Estimated by a model fitted to DFT

When O-site S with an adjacent O vacancy with charge 0 in bixbyite Sc2O3 is calculated with estimated r2SCAN, the activation energy for migration is 2.84 eV.

We ran surrogate HSE06 on a C atom occupying a S site next to a Mg atom occupying a Mo site in 2H-MoS2 (space group P63/mmc) (remark: shallow levels aren't counted) and found that its position of the -1/-2 level above the VBM is 0.9 eV.